ML-r2SCAN meta-GGA predicts that the (10-10) surface of CaBeO2 (P3121) has a surface energy of 1.44 J m⁻².
ML-r2SCAN+rVV10 predicts that amorphous silicon-carbon-nitrogen-hydrogen (17 at.% Si, 49 at.% C, 18 at.% N and 16 at.% H, ρ = 1.980 g/cm³) (remark: a learned potential made the glass) has a ΔE_form of -0.02 eV/atom.
ML-r2SCAN+rVV10 gives Bi2TeS4 (I4/m, tetragonal) a mh* of 0.80 m₀.
ML-HSE06 hybrid DFT gives MnBaAs2O8 (Fmm2, orthorhombic) an estimated bandgap energy of 3.44 eV.
ML-HSE06 + SOC predicts that the In0.9375Ga0.0625As/In0.4375Ga0.5625P0.4375Sb0.5625 heterojunction, coherently strained to (110)-oriented InAs (remark: this method failed a lab check) has an electron barrier from In0.9375Ga0.0625As into In0.4375Ga0.5625P0.4375Sb0.5625 of 0.55 eV.
ML-r2SCAN+rVV10 with HSE06 band edges predicts that the TaC(100)/1L PdSe2 junction (remark: this method failed a lab check) has an electron Schottky barrier of 0.77 eV.
ML-HSE06 hybrid DFT gives ZrTe2Br5 (C2/m) an estimated bandgap energy of 1.49 eV.
ML-r2SCAN meta-GGA predicts that the (01-12) surface of Y3Mg2Ir3Zn (P3m1) has a work function of 3.44 eV.
ML-r2SCAN and r2SCAN+rVV10 gives Na2Se2 (P63/mmc, hexagonal) an electronic part of the relative permittivity (εel) of 4.78.
ML-r2SCAN meta-GGA gives TiMgY2O4 (P-1, triclinic) an elastic shear modulus of 79 GPa.
ML-r2SCAN meta-GGA predicts that the (0001) face of WSr3O6 (R-3, rhombohedral) has a surface energy of 0.89 J m⁻².
ML-HSE06 + SOC gives the In0.1875Al0.1875Ga0.625As0.3125Sb0.6875/AlSb heterojunction, coherently strained to (001)-oriented ZnTe (remark: this method failed a lab check) an electron barrier from In0.1875Al0.1875Ga0.625As0.3125Sb0.6875 into AlSb of 0.56 eV.